Surrogate-model predictions

wurtzite GaN [P63mc], Ca on Ga's site next to Y on Ga's site; surrogate hybrid DFT (HSE06); Eb for neutral defects (positive = bound): -0.01 eV
monoclinic zirconia [P21/c], Ta–Li complex (Ta_Zr–Li_Zr); surrogate hybrid DFT (HSE06); Eb for neutral defects (positive = bound): 3.84 eV
monoclinic hafnium oxide [P21/c], Cd–Ag complex (Cd_Hf–Ag_Hf); ML-predicted hybrid DFT (HSE06); Eb for (Ag_Hf–Cd_Hf)′′ formed from Ag_Hf′ + Cd_Hf′ (positive = bound): 0.7 eV
2H-MoS2 [P63/mmc], W on Mo's site next to Y on Mo's site; estimated hybrid DFT (HSE06); Eb for (W_Mo–Y_Mo)′ formed from W_Mo× + Y_Mo′ (positive = bound): -0.04 eV
zincite (zinc oxide), vacancy–Ag complex (V_Zn–Ag_Zn); estimated hybrid DFT (HSE06); Eb for (Ag_Zn–V_Zn)′ formed from Ag_Zn× + V_Zn′ (positive = bound): 0.68 eV
InP [F-43m], Au migration by the interstitial mechanism, zinc-blende, charge -1; estimated hybrid DFT (HSE06); migration barrier: 0.74 eV
tetragonal hafnium silicate [I41/amd], H–Be complex (H_i–Be_i); ML-predicted hybrid DFT (HSE06) (remark: shallow levels aren't counted); (+3/+1) level relative to the valence band maximum: 3.36 eV
WS2 [P63/mmc], Ge migration by the interstitial mechanism, bulk 2H, charge 0; ML-estimated DFT (r2SCAN); migration barrier: 0.85 eV
monoclinic HZO [Pc], Sc–Br complex (Sc_Hf–Br_O), compositionally ordered alloy; estimated hybrid DFT (HSE06) (remark: shallow levels aren't counted); (0/−2) level relative to the valence band maximum: 5.17 eV
SiC [F-43m], Ca migration by the vacancy mechanism, 3C, on C's site, paired with a vacancy of C, charge -4; ML-estimated DFT (r2SCAN); migration barrier: 4.73 eV
diamond cubic silicon, Fe–Fe complex (Fe_i–Fe_i); surrogate hybrid DFT (HSE06) (remark: shallow levels aren't counted); (+2/+1) level relative to the valence band maximum: 0.39 eV
sinoite (disilicon dinitride oxide), Zr–Ti complex (Zr_Si–Ti_Si); estimated hybrid DFT (HSE06); Eb for (Ti_Si–Zr_Si)′ formed from Ti_Si′ + Zr_Si× (positive = bound): 0.31 eV
cubic diamond (carbon), Si–Se complex (Si_C–Se_C); ML-predicted hybrid DFT (HSE06); Eb for (Se_C–Si_C)• formed from Se_C• + Si_C× (positive = bound): -0.85 eV
zinc-blende GaP [F-43m], Li on Ga's site next to a vacancy of P; ML-hybrid DFT (HSE06) (remark: shallow levels aren't counted); (−2/−3) level relative to the valence band maximum: 2 eV
zinc-blende SiGe [F-43m], Ag on Ge's site next to P on Si's site, an ordered alloy; ML-predicted hybrid DFT (HSE06) (remark: shallow levels aren't counted); (+1/0) level relative to the valence band maximum: 0.05 eV
α-Al2O3 [R-3c], Te on O's site next to Zr on Al's site; ML-predicted hybrid DFT (HSE06) (remark: shallow levels aren't counted); (+5/+4) level relative to the valence band maximum: 0.2 eV